Estimates for ideal, clean interfaces

| Crystal | Method | Remark | Work of separation [J/m²] |
|---|---|---|---|
| rhombohedral Pt2Te3 (0001)/rhombohedral CsICl2 (01-12) | ML-r²SCAN+rVV10 | this method failed a lab check: work of separation | 0.2 |
| hexagonal Ho (10-10)/cubic YNi2 (100) | ML-r²SCAN+rVV10 | - | 3.1 |
| cubic VIr3 (111)/cubic LaAlO3 (110) | ML-r²SCAN+rVV10 | this method failed a lab check: work of separation | 1.6 |
| tetragonal CoPt (100)/cubic TbN (100) | ML-r²SCAN+rVV10 | this method failed a lab check: work of separation | 2.8 |
| hexagonal SrPd5 (0001)/rhombohedral MgAl2Se4 (0001) | ML-r²SCAN+rVV10 | this method failed a lab check: work of separation | 0.9 |
| V (110) deposited on Fe2P-structured Pd2Si (11−21) | ML-r²SCAN+rVV10 | this method has passed no lab check, and failed one on pairs that react | 4.3 |
| Im-3m K(100) on Pnma GdGaO3(001) | ML-r²SCAN+rVV10 | this method failed a lab check: work of separation | 0.7 |
| tetragonal TaTe4 (100)/rhombohedral InSe (0001) | ML-r²SCAN+rVV10 | this method failed a lab check: work of separation | 0.2 |
| cubic ThN (110)/hexagonal NiSb (10-11) | ML-r²SCAN+rVV10 | - | 2.7 |
| orthorhombic SrRuO3 (010)/tetragonal Pd4Se (100) | ML-r²SCAN+rVV10 | - | 2.4 |
| orthorhombic YGe3 (010)/tetragonal Ir3Si (110) | ML-r²SCAN+rVV10 | - | 5 |
| Fm-3m Xe(100) on R-3m B(10-11) | ML-r²SCAN+rVV10 | - | 0.3 |
| tetragonal PdHg (111)/monoclinic Zn2V2O7 (110) | ML-r²SCAN+rVV10 | this method failed a lab check: work of separation | 0.7 |
| orthorhombic BaCu2S2 (100)/rhombohedral Al6Ge5 (10-11) | ML-r²SCAN+rVV10 | - | 1.6 |
| cubic Mg2Si (111)/cubic AlP (111)A | ML-r²SCAN+rVV10 | - | 1.3 |
| cubic Pt (111)/tetragonal Bi2MgO6 (101) | ML-r²SCAN+rVV10 | this method failed a lab check: work of separation | 2.6 |
| tetragonal Ni2B (110)/hexagonal ScTe (10-10) | ML-r²SCAN+rVV10 | - | 2.2 |
| orthorhombic Nb5B6 (010)/cubic Ge (100) | ML-r²SCAN+rVV10 | this method failed a lab check: work of separation | 3.2 |
| cubic NiMnSb (110)/rhombohedral Ba2NF (10-14) | ML-r²SCAN+rVV10 | this method failed a lab check: work of separation | 1.3 |
| cubic HfIr3 (100)/cubic ZrO2 (110) | ML-r²SCAN+rVV10 | this method failed a lab check: work of separation | 2.3 |
| C2/m NbSb2(20-1) on Im-3m Nb(100) | ML-r²SCAN+rVV10 | - | 2.9 |
| Fm-3m TaC(100) on Cmce CoGe2(110) | ML-r²SCAN+rVV10 | - | 2.4 |
| Fm-3m ZrB12(111) on P63/mmc Ti3SiC2(0001) | ML-r²SCAN+rVV10 | - | 8.2 |
| trigonal NiTe2 (0001)/orthorhombic NiB (010) | ML-r²SCAN+rVV10 | - | 1.3 |
| Ta (110) deposited on anti-CdI2-structured Nb2C (0001) | ML-r²SCAN+rVV10 | this method has passed no lab check, and failed one on pairs that react | 5.4 |
| hexagonal NbB2 (0001)/orthorhombic CoB (001) | ML-r²SCAN+rVV10 | - | 6.6 |
| V (110) deposited on anti-CdI2-structured Ta2C (01−12) | ML-r²SCAN+rVV10 | this method has passed no lab check, and failed one on pairs that react | 4.6 |
| cubic InTe (111)/hexagonal MoS2 (0001) | ML-r²SCAN+rVV10 | this method failed a lab check: work of separation | 0.4 |
| Ni (111) deposited on fluorite-structured NiSi2 (111) | ML-r²SCAN+rVV10 | this method has passed no lab check, and failed one on pairs that react | 4 |
| hexagonal Ti3Se4 (10-10)/hexagonal Mg (10-10) | ML-r²SCAN+rVV10 | - | 1 |
| hexagonal LaCu2 (10-11)/monoclinic Pd7Se2 (10-1) | ML-r²SCAN+rVV10 | - | 3 |
| hexagonal Mo2GaC (10-12)/tetragonal MoSi2 (101) | ML-r²SCAN+rVV10 | - | 2.8 |